# Values estimated by a neural network for real and hypothetical materials

According to ML-hybrid DFT (HSE06), Mg3Mn2(CN2)5 (C2/m) has an estimated energy gap of 3.92 eV.
According to ML-r²SCAN+U, monoclinic F3 Ga2 N1 (P21/c) has a formation enthalpy of -2.11 eV/atom.
At the ML-DD-RSH-CAM level, Co_Nb in monoclinic lanthanum niobium oxide (LaNbO4) (C2/c) (remark: further charges may be stable) shows an acceptor ionization energy (0/-1) of 1.75 eV.
According to ML-r²SCAN+rVV10 with HSE06 band edges, Cs on Mg's site in AgMg2GaTe4 (I-42m) (remark: further charges may be stable) has an acceptor ionization energy (0/-1) of 0.51 eV.
At the ML-DFT (r2SCAN) level, tetragonal Mg-Ga-Bi compound Mg5Ga2Bi (I4/mcm) shows an estimated energy gap of 0.00 eV.
According to ML-hybrid DFT (HSE06), orthorhombic manganese rhenium telluride (Mn2ReTe4) (Pbca) has a formation enthalpy of -0.28 eV/atom.
According to ML-DFT (PBEsol), the (110) surface of ZnPtAl2 (Fm-3m) has a surface energy σ of 0.81 J/m2.
At the ML-DFT (r2SCAN) level, amorphous germanium aluminum tin oxide (Ge0.58Al0.22Sn0.2O1.89) (remark: a learned potential made the glass) shows a static dielectric constant ε0 of 8.6.
According to ML-r²SCAN+rVV10, orthorhombic calcium barium sulfide (Ca2BaS4) (Pnma) (remark: without LO-TO splitting) has a highest Γ-point phonon frequency of 398 cm⁻¹.
According to ML-r²SCAN+rVV10 with HSE06 band edges, Ca_Sc in monoclinic Al1 Ca3 S8 Sc1 Si1 (P21/c) (remark: further charges may be stable) has a (+1/0) CTL above the VBM of 0.49 eV.
According to ML-DFT (r2SCAN), orthorhombic barium lanthanum gallium oxide (BaLaGa3O7) (Cmm2) has a static dielectric constant ε0 of 12.6.
At the ML-DFT (r2SCAN) level, rhombohedral Mg5 Pd6 Rh4 Y4 Zn1 (R3m) shows a K0 of 111 GPa.
According to ML-DFT (r2SCAN), tetragonal Hf-Co-Ga compound Hf2Co2Ga (P4/mbm) has a Drude plasma energy ħΩ_p of 2.99 eV.
At the ML-DFT (r2SCAN) level, amorphous Ge-Zr-W-B (26 at.% Zr, 22 at.% W and 22 at.% B, balance Ge) (remark: a learned potential made the glass; the modulus is about 15% above a fully relaxed glass's) shows a Young's modulus E of 153 GPa.
At the ML-DFT (r2SCAN) level, Pt2Si on top of Ga2AsP (001) shows an interfacial energy γ of 0.81 J/m2.
At the ML-r²SCAN+rVV10 level, the CsICl2 (01-12) (R-3m)/InSe (0001) (P63/mmc) interface, fit 2 (remark: this method failed a lab check) shows an ideal work of separation (W_sep) of 0.16 J/m2.
At the ML-r²SCAN+rVV10 level, the monoclinic Ga1 Ni1 Pt1 Se3 Te3 (100) surface (C2) shows a surface energy σ of 0.36 J/m2.
According to ML-r²SCAN+rVV10, tetragonal K-Tl-Ga-Sn compound KTlGa2Sn14 (P4/mmm) has a shear modulus of 16.4 GPa.
At the ML-DFT (r2SCAN) level, a-SiO2/(Lu,Ce)Ox/a-HfO2 (Lu:Ce = 75:25 in the interlayer) (remark: a learned potential made the glass; this method failed a lab check; the HfO2 is largely crystalline) shows a threshold voltage shift ΔVth of -0.321 V.
According to ML-DFT (r2SCAN), trigonal beryllium tungsten nitride (Be3WN4) (P-3m1) has a hole effective mass of 1.00 m₀.
According to ML-r²SCAN+rVV10, amorphous scandium aluminum tellurium oxide (Sc0.69Al0.17Te0.14O1.57) (remark: a learned potential made the glass) has a Young's modulus E of 118 GPa.
According to ML-r²SCAN+rVV10, hexagonal calcium aluminum phosphide (Ca6AlP5) (P63/mcm) has a mean κ_lat at 300 K with no phonon–isotope scattering (r2SCAN phonon BTE) of 2.42 W/m·K.
According to ML-DFT (r2SCAN), tetragonal magnesium manganese selenide (Mg3MnSe4) (I-42m) (remark: without LO-TO splitting) has a highest Γ-point phonon frequency of 295 cm⁻¹.
At the ML-DFT (r2SCAN) level, hexagonal yttrium iridium germanide (Y6IrGe2) (P-62m) shows a K0 of 70 GPa.